Estimated by a model fitted to DFT

| formula | space group | case | theory | result |
|---|---|---|---|---|
| InP | - | complex of As on the In site and I on the P site | surrogate HSE06 hybrid DFT | complex binding energy ((As_In-I_P)[0] formed from As_In[0] + I_P[0], energy cost of separating the pair) 0.95 eV |
| ZrSiO4 | I41/amd | complex of Al on the Zr site and Ge on the Si site | ML-estimated HSE06 hybrid DFT | complex binding energy ((Al_Zr-Ge_Si)[1+] formed from Al_Zr[1+] + Ge_Si[0], energy cost of separating the pair) 0.36 eV |
| α-Al2O3 | R-3c | Be on Al's site next to Cl on O's site | ML-estimated HSE06 hybrid DFT | complex binding energy (neutral pair from neutral constituents, energy cost of separating the pair) 8.47 eV |
| beta-Ga2O3 | C2/m | Ca on Ga's site next to Mn on Ga's site | surrogate HSE06 hybrid DFT | complex binding energy ((Ca_Ga-Mn_Ga)[0] formed from Ca_Ga[1-] + Mn_Ga[1+], energy cost of separating the pair) 0.61 eV |
| InGaZnO4 | P2/m | complex of Be on the Ga site and Sn on the Ga site, an ordered alloy | ML-HSE06 hybrid DFT | complex binding energy ((Be_Ga-Sn_Ga)[0] formed from Be_Ga[1-] + Sn_Ga[1+], energy cost of separating the pair) 0.52 eV |
| Si2N2O | Cmc21 | As on Si's site next to C on O's site | ML-HSE06 hybrid DFT | complex binding energy ((As_Si-C_O)[3-] formed from As_Si[1-] + C_O[2-], energy cost of separating the pair) -0.45 eV |
| GaN | - | complex of Li on the Ga site and a C interstitial defect | ML-estimated HSE06 hybrid DFT | complex binding energy (neutral pair from neutral constituents, energy cost of separating the pair) 4.93 eV |
| Ge | - | complex of a substitutional Te atom and a Li interstitial defect | ML-predicted HSE06 hybrid DFT | complex binding energy ((Te_Ge-Li_i)[1+] formed from Te_Ge[2+] + Li_i[1+] + 2 e⁻, energy cost of separating the pair) 0.06 eV |
| hexagonal BN | - | complex of Na on the B site and a B vacancy | ML-estimated HSE06 hybrid DFT | complex binding energy ((Na_B-V_B)[1+] formed from Na_B[0] + V_B[0] + h⁺, energy cost of separating the pair) 4.85 eV |
| AlN | - | complex of a Cl interstitial defect and a N self-interstitial | estimated HSE06 hybrid DFT | complex binding energy ((Cl_i-N_i)[4-] formed from Cl_i[1-] + N_i[3-], energy cost of separating the pair) -0.12 eV |
| alpha-SnO | - | complex of Hf on the Sn site and a Co interstitial defect | ML-predicted HSE06 hybrid DFT | complex binding energy ((Hf_Sn-Co_i)[2+] formed from Hf_Sn[0] + Co_i[2+], energy cost of separating the pair) 0.17 eV |
| cubic Y2O3 | Ia-3 | complex of Ba on the Y site and a K interstitial defect | ML-HSE06 hybrid DFT | complex binding energy (neutral pair from neutral constituents, energy cost of separating the pair) 5.07 eV |
| MgO | - | complex of Be on the Mg site and a H interstitial defect | ML-HSE06 hybrid DFT | complex binding energy ((Be_Mg-H_i)[1-] formed from Be_Mg[0] + H_i[1-], energy cost of separating the pair) 1.57 eV |
| rhombohedral LaAlO3 | R-3c | C on O's site next to Sr on La's site | estimated HSE06 hybrid DFT | complex binding energy ((C_O-Sr_La)[1+] formed from C_O[2+] + Sr_La[1-], energy cost of separating the pair) 0.49 eV |
| monoclinic ZrO2 | P21/c | Sb on Zr's site next to Ti on Zr's site | surrogate HSE06 hybrid DFT | complex binding energy (Fermi level at the conduction band minimum, energy cost of separating the pair) -0.13 eV |
| GaAs | - | complex of P on the Ga site and a Fe interstitial defect | ML-HSE06 hybrid DFT | complex binding energy ((P_Ga-Fe_i)[2+] formed from P_Ga[2+] + Fe_i[0], energy cost of separating the pair) 0.1 eV |